Estimated by a model fitted to DFT

compound & symmetry & case & functional & result \\
\hline
monoclinic HfO2 & - & P replacing an O atom beside Mg replacing a Hf atom & ML-predicted HSE06 & binding energy (positive if they attract) (Mg_Hf(-2) + P_O(+3) → Mg_Hf–P_O(+1)) 2.98 eV \\
4H-SiC & - & Sc_C-F_i complex & ML-HSE06 & binding energy (positive if they attract) (Sc_C(+1) + F_i(-1) → Sc_C–F_i(0)) 1.93 eV \\
bixbyite In2O3 & Ia-3 & S_O-Zn_In complex & ML-predicted HSE06 & reaction energy gain for S_O(+4) + Zn_In(-1) → S_O–Zn_In(+3) 2.93 eV \\
h-BN & - & nearest-neighbor pair of a Sn_B substitution and a Sc atom occupying a B site & ML-HSE06 & binding energy (positive if they attract) (Fermi level at mid-gap) 0.24 eV \\
diamond cubic Si & - & palladium in place of one silicon atom beside a silver atom occupying a silicon site & estimated HSE06 & association energy for Ag_Si(0) + Pd_Si(0) → Ag_Si–Pd_Si(0) 1.58 eV \\
rock-salt MgO & - & Re_Mg-Li_i pair & ML-predicted HSE06 & defect-pair binding energy for Re_Mg(+1) + Li_i(+1) → Re_Mg–Li_i(+2) -0.32 eV \\
wurtzite GaN & - & vacancy of Ga next to interstitial Cu & estimated HSE06 & binding energy (positive if they attract) (v_Ga(-1) + Cu_i(+1) → v_Ga–Cu_i(0)) 3.58 eV \\
monoclinic ZrO2 & - & In_Zr-S_O pair & ML-HSE06 & binding energy at E_F = mid-gap 0.59 eV \\
zinc-blende SiGe & F-43m & Li_i defect next to the Si vacancy, an ordered alloy & estimated HSE06 & pair binding energy at total charge -1 1.28 eV \\
β-Si3N4 & - & C on Si's site next to interstitial Li & estimated HSE06 & equilibrium binding energy at the valence band's top 0.24 eV \\
wurtzite AlN & P63mc & Hf_Al substitution paired with interstitial Ni & ML-predicted HSE06 & binding energy (positive if they attract) (Hf_Al(0) + Ni_i(0) → Hf_Al–Ni_i(0)) 0.77 eV \\
rutile GeO2 & P42/mnm & F on O's site next to S on O's site & surrogate HSE06 & binding energy associated with F_O(+1) + S_O(+2) → F_O–S_O(+3) -0.31 eV \\
HfZrO4 & Pc & S substituting for O paired with Sr on the Hf site, an ordered alloy & ML-estimated HSE06 & Fermi-level-dependent binding energy at the host's own trapped hole's level 0.63 eV \\
θ-Al2O3 & C2/m & S substituting for O directly beside the Cl_O substitutional defect & ML-HSE06 & energy gain upon Cl_O(+1) + S_O(0) → Cl_O–S_O(+1) 0.21 eV \\
zinc-blende GaAs & - & Re_Ga-Zr_Ga pair & ML-estimated HSE06 & binding energy for all-neutral constituents 0.52 eV \\
monoclinic Ga$_2$O$_3$ & - & complex formed by a Ga self-interstitial and a vanadium interstitial defect & ML-estimated HSE06 & binding energy (positive if they attract) (Ga_i(+2) + vanadium_i(+1) → Ga_i–vanadium_i(+3)) 0.31 eV \\